Estimated by a model fitted to DFT

Formula; Method; Remark; Work of separation per unit area [J m-2]
Pnma Ir₃Si₄(100) grown on I4/mmm TiAl₃(001); surrogate r²SCAN+rVV10; -; 3.56
Pnnm PtGe2(010) on Im-3m Ta(110); surrogate r²SCAN+rVV10; -; 3.52
Pbam Ru₅Si₃(010) grown on R3̄c CaCO₃(101̄4); surrogate r²SCAN+rVV10; this method failed a lab check: work of separation; 0.96
P4/mmm MnPd(001) grown on Pm3̄m NbRh₃(111); surrogate r²SCAN+rVV10; -; 4.26
P-62m TaN(11-20) on Fm-3m RbF(100); surrogate r²SCAN+rVV10; this method failed a lab check: work of separation; 0.32
R-3c Zr3O(0001) on P-3m1 HfS2(0001); surrogate r²SCAN+rVV10; this method failed a lab check: work of separation; 2.07
Im-3m Fe(110) on R-3m HgIn(10-14); surrogate r²SCAN+rVV10; -; 2.48
Fm3̄m Ag(100) grown on Pm3̄m RbCaF₃(110); surrogate r²SCAN+rVV10; this method failed a lab check: work of separation; 0.5
Pm3̄m ScPt₃(100) grown on Cmcm Pd₃Te₂(010); surrogate r²SCAN+rVV10; -; 2.95
F4̄3m BP(110) grown on Cc Ga₂Se₃(010); surrogate r²SCAN+rVV10; -; 0.92
P4₂/ncm AuI(001) grown on Fm3̄m ScN(100); surrogate r²SCAN+rVV10; -; 0.4
C2/m CuAl(001) on Pnma SrHfO3(001); surrogate r²SCAN+rVV10; this method failed a lab check: work of separation; 1.65